# Neural-network predictions (not simulated directly)

cubic CaHg3O12Ti4 in Im-3, no. 204, (310) slab by ML-DFT (r2SCAN) -> valence band maximum below the vacuum level 6.31 eV